Machine-learning estimates for known or invented materials (not first-principles results):

wakefieldite (yttrium orthovanadate), B incorporated on the vanadium sublattice, in the growth that favours it most by ML-r2SCAN with HSE06 band edges (remark: further charges may be stable) -> energy of defect formation with the Fermi level at the gap centre 1.77 eV
SrZnAsF (P4/nmm), Bi incorporated on the Sr sublattice, in the growth that favours it most by ML-r2SCAN with HSE06 band edges (remark: further charges may be stable) -> energy of defect formation with the Fermi level at the gap centre 1.34 eV
Mg₆NiO₈ (Fm3̄m), F incorporated on the O sublattice by an ML model of the study of a defect (r2SCAN, against HSE06's band edges) (remark: further charges may be stable) -> formation energy of the defect with the Fermi level at mid-gap, under growth conditions that favour it 0.49 eV
Ag2MgGeS4 (I-4), F on S's site, in the growth that favours it most by ML-r2SCAN with HSE06 band edges (remark: further charges may be stable) -> energy of defect formation with the Fermi level at the gap centre 1.65 eV
LiAg₂VO₄ (P2/c), Br incorporated on the O sublattice, in the growth that favours it most by ML-r2SCAN with HSE06 band edges (remark: further charges may be stable) -> energy of defect formation with the Fermi level at the gap centre 2.10 eV
PdS (P42/m), N on S's site, in the growth that favours it most by ML-r2SCAN with HSE06 band edges (remark: further charges may be stable) -> energy of defect formation with the Fermi level at the gap centre 3.63 eV
RuZr₃O₈ (P1), interstitial Zr, in the growth that favours it most by ML-r2SCAN with HSE06 band edges (remark: further charges may be stable) -> energy of defect formation with the Fermi level at the gap centre 4.32 eV
InAs (F-43m), interstitial Zr by an ML model of the study of a defect (r2SCAN+rVV10, against HSE06's band edges) (remark: further charges may be stable) -> formation energy of the defect with the Fermi level at mid-gap, under growth conditions that favour it 2.23 eV
γ-orthorhombic boron, substitutional Al atom, in the growth that favours it most by ML-r2SCAN with HSE06 band edges (remark: further charges may be stable) -> energy of defect formation with the Fermi level at the gap centre 1.95 eV
Eu(OH)At (Pnma), H vacancy, in the growth that favours it most by ML-r2SCAN with HSE06 band edges (remark: further charges may be stable) -> energy of defect formation with the Fermi level at the gap centre 0.43 eV
Ba₃Si₂As₄ (C2/c), As vacancy, in the growth that favours it most by ML-r2SCAN+rVV10 with HSE06 band edges (remark: further charges may be stable) -> energy of defect formation with the Fermi level at the gap centre 1.42 eV
CuGeAsS (R3m), P incorporated on the S sublattice, in the growth that favours it most by ML-r2SCAN with HSE06 band edges (remark: further charges may be stable) -> energy of defect formation with the Fermi level at the gap centre 0.82 eV
SrCuBS₄ (P4₂/mnm), F incorporated on the S sublattice, in the growth that favours it most by ML-r2SCAN+rVV10 with HSE06 band edges (remark: further charges may be stable) -> energy of defect formation with the Fermi level at the gap centre 1.24 eV
RhSbSe (P2₁3), N incorporated on the Se sublattice, in the growth that favours it most by ML-r2SCAN with HSE06 band edges (remark: further charges may be stable) -> energy of defect formation with the Fermi level at the gap centre 3.83 eV
BaHfSi₃O₉ (P6̄c2), Ba vacancy, in the growth that favours it most by ML-r2SCAN with HSE06 band edges (remark: further charges may be stable) -> energy of defect formation with the Fermi level at the gap centre 1.09 eV
Zn₃Se₂S (Cc), N incorporated on the S sublattice, in the growth that favours it most by ML-r2SCAN with HSE06 band edges (remark: further charges may be stable) -> energy of defect formation with the Fermi level at the gap centre 1.52 eV
TbLi₅F₈ (I4̄m2), Mg incorporated on the Tb sublattice by an ML model of the study of a defect (r2SCAN, against HSE06's band edges) (remark: further charges may be stable) -> formation energy of the defect with the Fermi level at mid-gap, under growth conditions that favour it -0.96 eV
Ag₂HgGeTe₂S₂ (C2), Bi incorporated on the Ge sublattice by an ML model of the study of a defect (r2SCAN+rVV10, against HSE06's band edges) (remark: further charges may be stable) -> formation energy of the defect with the Fermi level at mid-gap, under growth conditions that favour it 1.17 eV
Ba₆ScRh(BO₃)₆ (R3̄), Rh vacancy, in the growth that favours it most by ML-r2SCAN with HSE06 band edges (remark: further charges may be stable) -> energy of defect formation with the Fermi level at the gap centre 1.07 eV
CrCdGaS₃ (Cm), Li interstitial defect, in the growth that favours it most by ML-r2SCAN with HSE06 band edges (remark: further charges may be stable) -> energy of defect formation with the Fermi level at the gap centre 0.60 eV
KBaVF6 (P3m1), interstitial K, in the growth that favours it most by ML-r2SCAN with HSE06 band edges (remark: further charges may be stable) -> energy of defect formation with the Fermi level at the gap centre 1.17 eV
Na3Ca2PaS6 (C2/m), Na on Pa's site, in the growth that favours it most by ML-r2SCAN+rVV10 with HSE06 band edges (remark: further charges may be stable) -> energy of defect formation with the Fermi level at the gap centre 1.88 eV
NaVO2F2 (P21), Cl on O's site, in the growth that favours it most by ML-r2SCAN with HSE06 band edges (remark: further charges may be stable) -> energy of defect formation with the Fermi level at the gap centre 0.23 eV
KBePO₄ (potassium beryllium phosphate) (Pna2₁), Al incorporated on the Be sublattice, in the growth that favours it most by ML-r2SCAN with HSE06 band edges (remark: further charges may be stable) -> energy of defect formation with the Fermi level at the gap centre 0.16 eV